Machine-learning estimates for known or invented materials

Q: What does ML-r²SCAN+rVV10 give for amorphous Sc48Si33Al19 oxide (remark: a learned potential made the glass)?
A: The ρ is 3.2 g/cm3.

Task: estimate the ML-r²SCAN+rVV10 result for a-Ag13Se46Te41 (remark: a learned potential made the glass).
Answer: ρ 5.7 g/cm3

Task: estimate the ML-r²SCAN+rVV10 result for amorphous Fe56Ta44 oxide (remark: a learned potential made the glass).
Answer: ρ 6.7 g/cm3

Task: estimate the ML-r²SCAN+rVV10 result for a-Ge15Se32Te53 (remark: a learned potential made the glass).
Answer: ρ 5.1 g/cm3

Q: What does ML-r²SCAN+rVV10 give for amorphous Fe70Nb30 oxide (remark: a learned potential made the glass)?
A: The ρ is 4.9 g/cm3.

Task: estimate the ML-r²SCAN+rVV10 result for amorphous Ta58Bi28Ti14 oxide (remark: a learned potential made the glass).
Answer: ρ 7.6 g/cm3

Q: What does ML-r²SCAN+rVV10 give for amorphous Fe85Sr10Zr5 oxynitride with 79% N (remark: a learned potential made the glass)?
A: The ρ is 5.3 g/cm3.

Q: What does ML-r²SCAN+rVV10 give for amorphous Ge12Se66S22 (remark: a learned potential made the glass)?
A: The ρ is 3.7 g/cm3.